Machine-learning estimates, not calculations

{"compound": "monoclinic HfO2", "space_group": "P2_1/c", "system": "defect pair of a substitutional Zr impurity at the Hf site and a substitutional B impurity at the Hf site", "method": "ML-estimated HSE06", "association energy (energy released on pairing) for neutral defects [eV]": 0.05}
{"compound": "BN", "space_group": "F-43m", "system": "defect pair of interstitial K and a substitutional Si impurity at the N site", "method": "estimated HSE06", "association energy (energy released on pairing) for (Si_N-K_i)^{×} formed from Si_N′ + K_i^{•} [eV]": 1.13}
{"compound": "hexagonal GeO2", "system": "defect pair of a substitutional Zr impurity at the Ge site and a substitutional Nb impurity at the Ge site", "method": "ML-estimated HSE06", "association energy (energy released on pairing) for EF at the CBM [eV]": 0.25}
{"compound": "AlN", "system": "defect pair of a substitutional C impurity at the N site and an Al antisite on the N site", "method": "ML-HSE06", "association energy (energy released on pairing) for (Al_N-C_N)^{••••} formed from Al_N^{••••} + C_N^{×} [eV]": 1.97}
{"compound": "4H-SiC", "system": "defect pair of a substitutional N impurity at the Si site and a substitutional I impurity at the C site", "method": "estimated HSE06", "association energy (energy released on pairing) for (I_C-N_Si)^{•} formed from I_C^{•} + N_Si^{×} [eV]": 2.91}
{"compound": "GaN", "system": "defect pair of a substitutional Si impurity at the Ga site and a substitutional Nb impurity at the Ga site", "method": "surrogate HSE06", "association energy (energy released on pairing) for (Nb_Ga-Si_Ga)^{•} formed from Nb_Ga^{×} + Si_Ga^{•} [eV]": 0.13}
{"compound": "diamond cubic Si", "space_group": "Fd-3m", "system": "Sn on Si's site next to Y on Si's site", "method": "ML-HSE06", "association energy (energy released on pairing) for (Sn_Si-Y_Si)′ formed from Sn_Si^{×} + Y_Si′ [eV]": -0.07}
{"compound": "monoclinic ZrO2", "system": "defect pair of interstitial Be and a substitutional F impurity at the O site", "method": "ML-predicted HSE06", "association energy (energy released on pairing) for EF at the CBM [eV]": 0.52}
{"compound": "alpha-quartz SiO2", "space_group": "P3221", "system": "Sc on Si's site next to interstitial O", "method": "estimated HSE06", "association energy (energy released on pairing) for (Sc_Si-O_i)^{••} formed from Sc_Si^{•} + O_i^{•} [eV]": 2.11}
{"compound": "HfZrO4", "space_group": "Pc", "system": "defect pair of a substitutional Si impurity at the Hf site and a substitutional Ca impurity at the Zr site, compositionally ordered alloy", "method": "ML-estimated HSE06", "association energy (energy released on pairing) for (Ca_Zr-Si_Hf)′′ formed from Ca_Zr′′ + Si_Hf^{×} [eV]": 0.58}
{"compound": "anatase (TiO2)", "system": "defect pair of a vacant Ti site and a substitutional As impurity at the Ti site", "method": "surrogate HSE06", "association energy (energy released on pairing) for (As_Ti-Va_Ti)^{••} formed from As_Ti^{•} + Va_Ti^{×} + h⁺ [eV]": 0.8}
{"compound": "α-Al2O3", "system": "defect pair of interstitial N and a substitutional Be impurity at the Al site", "method": "ML-predicted HSE06", "association energy (energy released on pairing) for (Be_Al-N_i)^{••} formed from Be_Al^{×} + N_i^{••} [eV]": 2.18}